# Machine-learning estimates for materials that may not exist (not calculations)

C10H8O2 [P-1, triclinic], (111) slab, from the bulk band edges by ML-HSE06 => IP 6.06 eV
nickel iron oxide Ni7Fe22O40 [C2, monoclinic], (110) slab, from the bulk band edges by ML-r2SCAN+U => IP 5.80 eV
Ca3SiO5 [P4/nmm], (001) surface, from the bulk band edges by ML-HSE06 => IP 3.97 eV
Na2HgWSe7 [P-1], (01-1) surface, from the bulk band edges by ML-r2SCAN+rVV10 => IP 5.17 eV
CsGd6PS2O10 [Ima2], (011) surface, from the bulk band edges by ML-r2SCAN => IP 4.37 eV
Tl2TeCl6 [Pca21], (100) surface, from the bulk band edges by ML-r2SCAN+rVV10 => IP 6.86 eV
lanthanum disilicate [C2/m, monoclinic], (111) slab, from the bulk band edges by ML-HSE06 => IP 6.63 eV
AlSr3HO4 [I4/mcm, tetragonal], (100) slab, from the bulk band edges by ML-HSE06 => IP 3.69 eV